These calculated values have been blurred a little, so none is exact

| compound | symmetry | case | method | transition level above valence band (0/-1) [eV] |
|---|---|---|---|---|
| HfO2 | Pca21 | Sr on Hf's site next to Y on Hf's site | approximate HSE06 | 0.62 |